# ML estimates (not simulated directly)

Cs2Zr (No. 136), neutral Zr vacancy (VZr), zirconium-rich environment by ML-r2SCAN -> formation energy 0.68 eV
Mo4PdAuN2 (No. 10), (100) facet by ML-r2SCAN -> vacuum work function 4.89 eV
K0.5Ag0.5TaO3/Ba0.5Ca0.5Sn0.75Ti0.25O3 on Sr0.5Pb0.5SnO3(001) by an ML model of a dielectric-dependent hybrid with spin–orbit coupling (remark: this method failed a lab check) -> conduction band step from the first layer to the second layer 0.74 eV
a-DyNbO4 in contact with Ga2AsP by ML-r2SCAN with hybrid band edges (remark: a learned potential made the glass; this method failed a lab check; 4f levels left out) -> conduction band offset (CBO, the insulator minus the semiconductor) 0.73 eV
amorphous 39.4Ta2O5-48.5SiO2-12.1Sc2O3 (mol%) by ML-HSE06 (remark: a learned potential made the glass) -> predicted E_gap (incl. tail states) 4.95 eV
GaP0.125As0.875–Ga0.8125Al0.1875As heterointerface, pseudomorphic on GaP(001) by ML-HSE06 with spin–orbit coupling (remark: this method failed a lab check) -> valence band step from the second layer to the first layer 0.04 eV
NaYTe2 (No. 166) by ML-r2SCAN+rVV10 -> bulk modulus 34.4 GPa
Ni3SnO5 (No. 9) by ML-r2SCAN+U -> bulk modulus 179 GPa
InGaSiGeP2S2 (No. 156), S vacancy (VS), growth conditions most conducive to defect formation by ML-r2SCAN with HSE06 band edges (remark: further charges may be stable) -> defect formation enthalpy with the Fermi energy at midgap 1.42 eV
Ti7SiSn7B14Se42S2 (No. 160) by ML-HSE06 -> predicted VBM–CBM gap 1.06 eV
largely disordered NbMg on amorphous Al2O3 by ML-r2SCAN (remark: a learned potential made the glass; this method failed a lab check) -> metal gate effective work function 3.46 eV
Ge0.625Si0.375–Si heterointerface, pseudomorphic on GaSb(001) by ML-HSE06 with spin–orbit coupling (remark: this method failed a lab check) -> valence band step from the second layer to the first layer 0.28 eV
ZnSb2 (No. 98) by ML-r2SCAN -> isotopically pure average lattice thermal conductivity at 300 K (r2SCAN, BTE) 2.15 W/(m K)
amorphous Cu62Y29Ba9 oxide by ML-r2SCAN+rVV10 (remark: a learned potential made the glass) -> formation energy -2.23 eV/atom
Au3Cu on a Ga2AsP(001) substrate by ML-r2SCAN -> interfacial energy σ 0.63 J/m^2
LiMo3O(PO4)3 (P3112) by ML-r2SCAN+U+rVV10 (remark: without LO-TO splitting) -> highest optical phonon frequency at Γ 1174 cm-1
Ag3Nb7O19 (No. 176), (0001) facet, from the bulk band edges by ML-HSE06 -> ionization potential 7.62 eV
Ni2Pt (No. 62), (100) facet by ML-RPBE -> N adsorption energy (RPBE) 0.22 eV
amorphous W67Zr27Co6 by ML-r2SCAN (remark: a learned potential made the glass; the modulus is about 15% above a fully relaxed glass's) -> Young's modulus 145 GPa
β-Al1.5In0.5O3/β-Al0.5Ga1.5O3 on β-Al0.5In0.25Ga1.25O3(010) by an ML model of a dielectric-dependent hybrid with spin–orbit coupling (remark: this method failed a lab check) -> conduction band step from the first layer to the second layer -0.35 eV
La2O3 (No. 164), Zr atom occupying a La lattice site (ZrLa) by ML-PBE0 (remark: further charges may be stable) -> (-/0) CTL above the VBM 5.22 eV
P63/mmc Hf3Al3C5(0001)/Pm-3m BaNbO3(110) by ML-r2SCAN+rVV10 (remark: this method failed a lab check) -> separation work 2.04 J/m^2
fluorite-type YbF2 by ML-r2SCAN -> predicted VBM–CBM gap 0.00 eV
Hf-terminated SrHfO3(101)/Cu3Au(111) interface by ML-r2SCAN+rVV10 with HSE06 band edges -> electron Schottky barrier 2.77 eV